Estimated by a model fitted to DFT

SrS(100)/BPO₄(100)
functional: ML-r²SCAN+rVV10
work per unit area to separate the interface into two free surfaces: 0.42 J m⁻²

hexagonal C(0001)/ScAl₃(111)
functional: ML-r²SCAN+rVV10
work per unit area to separate the interface into two free surfaces: 0.35 J m⁻²

F-43m GaSb(110) on R-3m B6As(01-12)
functional: ML-r²SCAN+rVV10
work per unit area to separate the interface into two free surfaces: 1.35 J m⁻²

SrCuAs(101̄0)/KGa₃(112)
functional: ML-r²SCAN+rVV10
work per unit area to separate the interface into two free surfaces: 1.2 J m⁻²

I-4 Zr3Te(110) on Fm-3m TbAs(100)
functional: ML-r²SCAN+rVV10
work per unit area to separate the interface into two free surfaces: 2.53 J m⁻²

Pnma PtSi(100) on Pm-3m TmTl(111)
functional: ML-r²SCAN+rVV10
work per unit area to separate the interface into two free surfaces: 2.92 J m⁻²

NiMnSb(110)/InS(100)
functional: ML-r²SCAN+rVV10
remark: this method failed a lab check: work of separation
work per unit area to separate the interface into two free surfaces: 1.3 J m⁻²

Li₂CeP₂(0001)/cubic CdS(111)A
functional: ML-r²SCAN+rVV10
work per unit area to separate the interface into two free surfaces: 0.95 J m⁻²

Pt(001) on a rutile-structured OsO₂(101) substrate
functional: ML-r²SCAN+rVV10
remark: this method has passed no lab check, and failed one on pairs that react
reversible work per unit area to separate the interface into two free surfaces: 2.42 J m⁻²

Co₂AlSi₂(0001)/KH(100)
functional: ML-r²SCAN+rVV10
remark: this method failed a lab check: work of separation
work per unit area to separate the interface into two free surfaces: 0.53 J m⁻²

TaP(103)/Ir₂P(100)
functional: ML-r²SCAN+rVV10
work per unit area to separate the interface into two free surfaces: 4.51 J m⁻²

Y₂O₃(110)/Ga₇Te₁₀(011̄2)
functional: ML-r²SCAN+rVV10
work per unit area to separate the interface into two free surfaces: 0.83 J m⁻²

GdAlO₃(100)/GaF₃(011̄2)
functional: ML-r²SCAN+rVV10
work per unit area to separate the interface into two free surfaces: 2.11 J m⁻²

Co₂MnGe(110)/BAs(110)
functional: ML-r²SCAN+rVV10
remark: this method failed a lab check: work of separation
work per unit area to separate the interface into two free surfaces: 2.49 J m⁻²

Cr₃Si(100)/Pd(100)
functional: ML-r²SCAN+rVV10
work per unit area to separate the interface into two free surfaces: 4.64 J m⁻²

LaTaO₄(001)/Sr₃V₂O₈(011̄2)
functional: ML-r²SCAN+rVV10
work per unit area to separate the interface into two free surfaces: 1.86 J m⁻²